Q: What does ML-hybrid DFT (HSE06) give for P on Te's site in Cd4BeTe5 (I-4) (remark: further charges may be stable)?
A: The (1-/0) CTL above the VBM is 0.12 eV.

Q: What does ML-DFT (r2SCAN) give for the Yb/InAlAs$_{2}$(110) metal-semiconductor junction?
A: The energy per unit interface area is -2.50 J/m^2.

Q: What does ML-r2SCAN+rVV10 give for La$_{3}$PtSn (Pnma)?
A: The bulk modulus K is 55 GPa.

Q: What does ML-r2SCAN+rVV10 with HSE06 band edges give for a phosphorus dopant on a magnesium site (P$_{Mg}$) in Sr$_{2}$MgBiSb (Cmc2$_{1}$) (remark: further charges may be stable)?
A: The (0/1+) CTL above the VBM is 0.67 eV.

Task: estimate the ML-DFT (r2SCAN) result for Al in Rh at 550 K.
Answer: Gibbs energy of GB segregation -0.18 eV

Q: What does ML-r2SCAN+rVV10 with HSE06 band edges give for Ho on Ag's site in AgCuZnSnTe4 (I-4) (in the growth that favours it most) (remark: further charges may be stable)?
A: The formation energy ΔE$_{f}$ with the Fermi level at the center of the bandgap is 2.43 eV.

Q: What does ML-r2SCAN, quasi-harmonic to first order give for Ti$_{4}$ZnAl$_{5}$ (P4mm)?
A: The average linear CTE at 300 K (r2SCAN) is 10.4 10⁻⁶/K.

Task: estimate the ML-hybrid DFT (HSE06) result for interstitial Sc in ScAsO2(SeO3)2 (P21/c) (remark: further charges may be stable).
Answer: (0/1+) CTL above the VBM 3.30 eV

Q: What does ML-DFT (r2SCAN) give for SrCa$_{2}$YGa$_{3}$O$_{9}$ (I-42m)?
A: The electron band mass is 0.42 m₀.

Q: What does ML-DFT (r2SCAN) give for NiFeSi$_{2}$ (Pmmm)?
A: The intrinsic resistivity at 300 K is 13.2 μΩ cm.

Q: What does ML-r2SCAN+rVV10 with HSE06 band edges give for a film of CuBSe$_{2}$(103) on rhombohedral Ga$_{2}$O$_{3}$(0001)?
A: The valence band offset of CuBSe$_{2}$ with respect to Ga$_{2}$O$_{3}$ is 2.53 eV.

Q: What does ML-DFT (r2SCAN) give for V$_{3}$AlS (Cmcm) (remark: without LO-TO splitting)?
A: The highest-frequency Γ mode without LO–TO splitting is 454 1/cm.